Estimates, from a fitted model

# ML-estimated formation enthalpy [eV/atom]; ML-estimated hardness [GPa]; ML-estimated Hill shear modulus [GPa]; ML-estimated fusion temperature [K]; ML-estimated total thermal conductivity [W/mK]
RhBr3 (P21/c), -0.58 1.62 13.0 700 1.81
triclinic TiBa4N4 (P-1, no. 2), -1.07 4.22 24.7 1400 1.36
Ru2Y, -0.26 5.3 43.0 2000 13.8
NaFeCF5, -2.31 1.77 17.0 730 1.57
PrHg3, -0.48 1.50 17.4 1100 15.1
Sc0.26B0.74N, -1.36 18.6 98 1800 18.4
Ti0.94Sn0.06H1.5, -0.46 6.3 52 1300 11.6
FeAl3Li3O7, -2.81 6.9 69 1600 4.39
ReCsSe4, -0.59 1.08 6.6 910 1.00
ReK4Sb3O10, -1.80 2.12 14.7 960 1.25
Fe6Cl, -0.16 3.63 51 1500 18.3
Hf4Sn, -0.35 4.62 54 2200 12.4
BrH4GaS2O8, -1.35 2.07 15.5 600 1.62
Fe2Si3BiSb3, -0.05 5.1 47.2 1000 3.33
P0.95Hg0.05, -0.02 3.75 20.6 820 4.81
strontium monoiodide, -1.59 0.60 10.2 1200 11.9